Estimated by a model fitted to DFT

[estimated r2SCAN+rVV10] cubic tantalum carbide (100)/tetragonal Nb4N5(100) stack: interfacial work of separation = 1.97 J/m^2